Estimated by a model fitted to DFT

When Fd-3m YRh2(100) on F-43m BN(100) is calculated with surrogate r2SCAN+rVV10 (remark: this method failed a lab check: work of separation), the separation work is 3.3 J/m^2. We ran surrogate r2SCAN+rVV10 on P63/mmc Os(0001) on C2/c SrSiO3(10-1) (remark: this method failed a lab check: work of separation) and found that its separation work is 0.9 J/m^2. We ran surrogate r2SCAN+rVV10 on Ima2 Ba2In2O5 (100) covered by Fm-3m PbSe (100) and found that its separation work is 1.2 J/m^2. When P-3m1 MgCl2 (0001) covered by Fm-3m YB12 (111) is calculated with surrogate r2SCAN+rVV10 (remark: this method failed a lab check: work of separation), the separation work is 0.2 J/m^2. When R-3m Ge4As2Te7 (0001) covered by P6_3mc MoN (11-20) is calculated with surrogate r2SCAN+rVV10 (remark: this method failed a lab check: work of separation), the separation work is 1.5 J/m^2. We ran surrogate r2SCAN+rVV10 on I4/mmm CaO2 (001) covered by Fm-3m Co2FeAl (100) (remark: this method failed a lab check: work of separation) and found that its separation work is 5.3 J/m^2. We ran surrogate r2SCAN+rVV10 on P6_3/mmc WS2 (0001) covered by Pm-3m NdCd (111) (remark: this method failed a lab check: work of separation) and found that its separation work is 1.3 J/m^2. We ran surrogate r2SCAN+rVV10 on Pm-3m TiRe(110) on C2/m SrBi2O4(100) (remark: this method failed a lab check: work of separation) and found that its separation work is 1.5 J/m^2.